None of the values below was calculated or measured; each is a machine-learned estimate of what the named method would yield. Some random noise has been added.

The ML-estimated r2SCAN prediction for the segregation energy of the Mg-on-Ge substitution at the buried interface of HfC-covered Ge(111) (remark: an idealized interface) is -1.9 eV.
In the case of Bi at a site normally held by Ge and C occupying one Ge site on neighbouring sites in SiGe, ordered as zinc blende (the real alloy is random), the neutral-pair binding energy from ML-estimated HSE06 is 0.51 eV.
What does ML-estimated r2SCAN+rVV10 give for the separation energy per unit area (after relaxation, impurity kept on the side that minimizes the energy) of Ru(0001)/B-ended aluminium diboride-type ScB2(11-21) with Mg at 0.75 monolayer coverage between film and substrate (remark: this method has passed no lab check, and failed one on pairs that react)? about 2.8 J/m².
Estimated relaxed separation energy per unit area for the CuZn(110)/Mo2C(111) (ζ-Fe2N structure) boundary decorated with H at a coverage of 1/3 ML (remark: not checked against measurements) (ML-estimated r2SCAN): 1.8 J/m2.
Entry for the nearest-neighbour configuration of a single Cr interstitial and the N-on-O substitution in rutile GeO2: ML-estimated HSE06 binding energy (cost of moving the two defects far apart, all species neutral) = about 4.09 eV.
For an overlayer of Au(111) on CuAl2-type Ta2Si(112) with F at a dose of 8.0e14 cm^-2 at the buried interface (remark: not checked against measurements), ML-estimated r2SCAN gives the work of adhesion (energy per area to part the interface into relaxed surfaces, leaving the impurity where the energy is lower) as about 0.0 J/m².
We report the ML-estimated HSE06 pair binding energy for the P-on-O substitution and H at an interstitial site on neighbouring sites in SiO2 (P3221) (remark: all defects neutral) as about 4.19 eV.
Property: work of separation (relaxed, with the impurity staying on whichever surface gives the lower energy); system: TiN(001) on ε-TaN-type TaN(10-11) with S at a dose of 6.0e14 cm^-2 trapped beneath the film (remark: not checked against measurements); ML-estimated r2SCAN value: 0.39 J/m2.
We report the ML-estimated HSE06 cluster binding energy (isolated neutral vacancy and dopants minus the neutral cluster) for the dopant-decorated vacancy Ge4V in Si as 1.50 eV.
For the first-neighbour pair formed by the Li-on-Si substitution and Zn substituting for Zr in ZrSiO4 (I41/amd), we find the ML-estimated HSE06 binding energy (energy released when two neutral defects form a neutral pair) to be about -0.4 eV.
Note that the ML-estimated HSE06 pair binding strength (energy by which the neutral pair lies below its separate neutral constituents) for Ni at a site normally held by Ge paired with one Na atom in an interstitial position at nearest-neighbour distance in SiGe is 1.48 eV.
Within the ML-estimated r2SCAN approximation, the separation energy per unit area (after relaxation, impurity kept on the side that minimizes the energy) for Sn(100) on ZrSiO4(100) (zircon structure) with 3.8 atoms/nm² of S trapped beneath the film (remark: not checked against measurements) takes the value 0.3 J/m2.
For an extra Hf atom between lattice sites placed at the ScSb (relaxed from COD 1527139)-on-Ge(001) interface (remark: an idealized interface), we find the ML-estimated r2SCAN interface segregation energy (lowest-energy interface site minus semiconductor bulk site) to be -2.23 eV.
Estimated pair binding strength (energy by which the neutral pair lies below its separate neutral constituents) for Na at a site normally held by Ge directly beside an empty Ge lattice site in SiGe (ML-estimated HSE06): about 2.7 eV.
The ML-estimated HSE06 number for the pair binding energy (neutral charge states, negative if unbound) of one Pt atom in an interstitial position adjacent to the Zr_Ge substitutional defect in SiGe (F-43m) is 2.5 eV.
If ML-estimated HSE06 is used for the Li interstitial and Ta at a site normally held by Si in adjacent positions in the silicon lattice, the resulting defect binding energy (pair and separate parts all uncharged, positive means bound) is 1.13 eV.
